{"formula": "Sc2ZrAlO", "sg": "P4/mmm", "xc": "ML-r2SCAN", "interband contribution to ε2 at 2 eV": 25}
{"formula": "SiV4Te4S4", "sg": "F-43m", "xc": "ML-r2SCAN", "phonon contribution to the Helmholtz free energy (T = 200 K) [meV atom⁻¹]": 17}
{"formula": "MgMnP2O7", "sg": "P-1", "xc": "ML-r2SCAN+U and HSE06", "electronic contribution to the polarizability [Å³ per formula unit]": 11}
{"formula": "La3Hf4Zr9In5O37", "sg": "C2/c", "xc": "ML-r2SCAN shifted to the HSE06 gap", "Abbe coefficient": 22}
{"formula": "RuGaNbO6", "sg": "P4_2nm", "xc": "ML-r2SCAN+U", "average acoustic velocity [km s⁻¹]": 4.6}
{"formula": "RbBi(SCN)4", "sg": "P2_12_12", "xc": "ML-r2SCAN", "highest LO phonon frequency at Γ [cm^-1]": 2239}
{"formula": "CuAu(101)/β-silicon nitride-structured Si3N4(10−10)", "xc": "ML-r2SCAN+rVV10", "remark": "this method failed a lab check", "work of adhesion (lesser of the work of separation and twice the metal surface energy) [J m⁻²]": 1.7}
{"formula": "Ru7Nb3O20", "sg": "Cmmm", "xc": "ML-r2SCAN", "phonon contribution to the Helmholtz free energy (T = 298 K) [meV atom⁻¹]": 51}
{"formula": "ordered Zr0.4Ti0.6GaB", "sg": "Ima2", "xc": "ML-r2SCAN", "mass per unit volume [g/cc]": 6.2}
{"formula": "Zr3Sn", "sg": "Pm-3n", "xc": "ML-r2SCAN", "interband contribution to ε2 at 1.25 eV": 31}
{"formula": "Rb2Dy2B2SeO10", "sg": "P2_1/c", "xc": "ML-r2SCAN", "remark": "4f moments left out", "magnetization M [Bohr magnetons per atom]": 0.00}
{"formula": "Sr5Sn2P6", "sg": "Pbam", "xc": "ML-r2SCAN+SOC", "coefficient α of the SOC-induced valence-band spin splitting [eV Å]": 0.000}